formula & symmetry & functional & result \\
\hline
Mn2Ni6Sn4Rh3Au & No. 6 & ML-DFT (r2SCAN) & ωp 3.57 eV \\
As7Te & Fm-3m & ML-DFT (r2SCAN) & ωp 7.78 eV \\
RuPt6Zn & P4/mmm & ML-DFT (r2SCAN) & ωp 4.42 eV \\
Zr4Rh3Au & Pm & ML-DFT (r2SCAN) & ωp 2.95 eV \\
BaRu2Ga2B & No. 123 & ML-DFT (r2SCAN) & ωp 3.41 eV \\
Sc3RbN4 & No. 65 & ML-DFT (r2SCAN) & ωp 2.70 eV \\
Ca4PdAu2Ag & R-3m & ML-DFT (r2SCAN) & ωp 5.46 eV \\
Dy3Mn12In3Si & P1 & ML-DFT (r2SCAN) & ωp 1.16 eV \\
Ca2LaY3In6Pt3 & No. 119 & ML-DFT (r2SCAN) & ωp 2.59 eV \\
ScNi2Sn3Pd6Au24 & No. 63 & ML-DFT (r2SCAN) & ωp 4.19 eV \\
Li2PtTi & No. 216 & ML-DFT (r2SCAN) & ωp 3.41 eV \\
Ag4Br5F2 & C2/m & ML-r²SCAN+rVV10 & ωp 1.96 eV \\
Ca2YZn2P3Ru2 & I4/mmm & ML-DFT (r2SCAN) & ωp 3.74 eV \\
Pt6Zn5Al & Immm & ML-DFT (r2SCAN) & ωp 7.08 eV \\
Ba2TaAl9Co4 & Pmma & ML-DFT (r2SCAN) & ωp 2.40 eV \\
Ca3Sc2Al5Au13 & No. 123 & ML-DFT (r2SCAN) & ωp 4.85 eV \\
Dy3TiC4 & No. 166 & ML-r²SCAN, from the Fermi surface & average Drude plasma frequency 3.99 eV \\
CaMgGe & No. 129 & ML-DFT (r2SCAN) & ωp 0.79 eV \\
Sc2Mn3La & No. 194 & ML-DFT (r2SCAN) & ωp 1.78 eV \\
Y5Ni2Sb & I4/mcm & ML-r²SCAN, from the Fermi surface & average Drude plasma frequency 1.98 eV \\
La2Ir3ZnGa4 & No. 115 & ML-DFT (r2SCAN) & ωp 4.01 eV \\
GaMg2Pd3 & Imma & ML-DFT (r2SCAN) & ωp 6.39 eV \\
Er3Pt6Ge2 & No. 229 & ML-DFT (r2SCAN) & ωp 2.42 eV \\
Y6Si2Se3S & No. 146 & ML-DFT (r2SCAN) & ωp 3.60 eV \\